Approximate values from a learned model for known or invented materials (not calculations):

We ran ML-r2SCAN on Ti2Au5Si (titanium gold silicide) (space group Pbam) and found that its interband ε2 (3 eV) is 14.7. When the Ca-Au-Al compound CaAu6Al3 (space group P1) is calculated with ML-r2SCAN, the reflectance (650 nm) is 70.0 %.